Crystal & Symmetry & Theory & Mean electron mass [electron masses] \\
\hline
LaMnHfO5 & P-1, triclinic & ML-r2SCAN+U & 2.57 \\